These calculated values have been blurred a little, so none is exact

monoclinic HfO2, nearest-neighbour pair of the O vacancy and one Ca atom in place of a host Hf atom / approximate HSE06 (remark: the host may rearrange around Ca_Hf–v_O(+2); a lower state of Ca_Hf–v_O(+2) may be missing; the host may rearrange around Ca_Hf(0)) / fixed-charge binding energy (q = +2): 0.47 eV